Output of a DFT surrogate for materials that may not exist (not first-principles results)

ML-HSE06 + SOC gives the In0.1875Ga0.8125As–Cd0.5Hg0.5S heterointerface, pseudomorphic on Al0.375Ga0.625As(001) (remark: this method failed a lab check) a hole barrier from the first layer into the second of 0.88 eV.